Estimated by a model fitted to DFT

[surrogate r2SCAN] GaN, diffusion of interstitial Mn, q = +1: migration barrier = 1.02 eV
[ML-HSE06] CdTe, Ni interstitial adjacent to a Mo-for-Cd substitution: binding energy (positive if they attract) (between neutral defects) = 0.24 eV
[estimated HSE06] Si, Cu interstitial adjacent to a Sr substitutional (remark: shallow levels aren't counted): transition level above valence band (+2/+1) = 0.07 eV
[estimated HSE06] ZnSe, diffusion of interstitial Hf, q = +4: migration barrier = 1.7 eV
[ML-HSE06] β-Si3N4 (space group P63/m, no. 176), S-for-N substitution adjacent to an O-for-N substitution: binding energy (positive if they attract) (O_N(-1) + S_N(+1) → O_N–S_N(0)) = 1.32 eV
[estimated HSE06] GaAs, N interstitial adjacent to a Sn-for-Ga substitution (remark: shallow levels aren't counted): transition level above valence band (+1/0) = 0.26 eV
[ML-estimated HSE06] Ge, Zn substitutional adjacent to a Pt substitutional: binding energy (positive if they attract) (Fermi level at mid-gap) = 0.59 eV
[ML-predicted HSE06] beta-Ga2O3, F interstitial adjacent to a Zn-for-Ga substitution: binding energy (positive if they attract) (Zn_Ga(-1) + F_i(-1) → Zn_Ga–F_i(-2)) = -0.21 eV
[ML-predicted HSE06] ordered Hf0.5Zr0.5O2 (space group Pc, no. 7), Ti-for-Hf substitution adjacent to a Ge-for-Hf substitution, compositionally ordered alloy: binding energy (positive if they attract) (between neutral defects) = 0.23 eV
[surrogate HSE06] monoclinic ZrO2 (space group P21/c, no. 14), K interstitial adjacent to the F interstitial (remark: shallow levels aren't counted): transition level above valence band (+1/0) = 1.07 eV
[ML-HSE06] 4H-SiC (space group P63mc), Mg on Si's site next to interstitial F: binding energy (positive if they attract) (Mg_Si(0) + F_i(+1) → Mg_Si–F_i(+1)) = 1.86 eV
[ML-estimated HSE06] rhombohedral LaAlO3 (space group R-3c, no. 167), Ti-for-La substitution adjacent to a Si-for-O substitution (remark: shallow levels aren't counted): transition level below conduction band (+1/0) = 2.14 eV
[ML-predicted HSE06] wurtzite ZnO (space group P63mc), Hf on Zn's site next to N on O's site: binding energy (positive if they attract) (Hf_Zn(+2) + N_O(0) → Hf_Zn–N_O(+2)) = 0.15 eV
[ML-HSE06] bixbyite In2O3 (space group Ia-3), Ba on In's site next to interstitial F (remark: shallow levels aren't counted): transition level above valence band (-1/-2) = 1.42 eV
[ML-HSE06] AlN, Sb-for-Al substitution adjacent to a Mg-for-Al substitution (remark: shallow levels aren't counted): transition level above valence band (+1/-1) = 4.07 eV
[ML-HSE06] cubic BN, Sn-for-B substitution adjacent to a Si-for-B substitution: binding energy (positive if they attract) (Fermi level at the conduction band's bottom) = 1.32 eV